Surrogate-model predictions

* rhombohedral GeSb2Te4(0001)/tetragonal CuGaS2(110) interface: surrogate r²SCAN+rVV10 work per unit area to separate the interface into two free surfaces 0.29 J/m2